About these data: all values are estimated by a machine-learned model of the named method and are neither calculated nor measured. Some random noise has been added.

Within surrogate HSE06, the total neutral-cluster binding energy for the Sb3SV cluster in α-Ge comes to 6.7 eV.
If surrogate HSE06 is used for an extra S atom between lattice sites attached to a complex of one vacancy and three Sn on adjoining lattice sites in diamond cubic Si, the resulting interstitial binding energy (relative to the existing neutral cluster and a distant neutral interstitial, positive if bound) is 3.7 eV.
Surrogate HSE06 puts the neutral-interstitial binding energy for a vacancy with three Se on neighbouring lattice sites in diamond-cubic Ge (Fd-3m) after capturing the Fe_i defect at 2.3 eV.
Estimated interstitial detachment energy (cost of moving the added interstitial far from the cluster, all species neutral) for the Hf_i defect attached to a dopant-vacancy complex of composition In3V in α-Ge (surrogate HSE06): about 1.83 eV.
System: a F–N defect pair (F(Ge)–N(i)) in α-Ge; functional: surrogate HSE06; E_bind for neutral defects (energy released on pairing): about 2.4 eV.
Based on surrogate HSE06, the incremental binding energy (separate cluster and interstitial minus the combined complex, all neutral) for a monovacancy with two As substituted in its first shell in diamond cubic Si (Fd-3m) with the vanadium interstitial attached is estimated at 2.5 eV.
Surrogate HSE06 | interstitial C next to interstitial Zn in diamond-cubic Ge (Fd-3m) | binding energy E_b (neutral pair from neutral constituents, positive if bound) | 1.5 eV
Applied to $\mathrm{Pt_{Ge}}$–$\mathrm{S_{Ge}}$ in α-Ge, surrogate HSE06 gives the binding energy E$_{b}$ (positive means attraction) for neutral defects as 1.46 eV.
Evaluating the vacancy-dopant cluster binding energy (amount by which the neutral cluster lies below all its isolated neutral parts) for a complex of one vacancy and one S and two Se on adjoining lattice sites in α-Ge with surrogate HSE06 gives 6.62 eV.
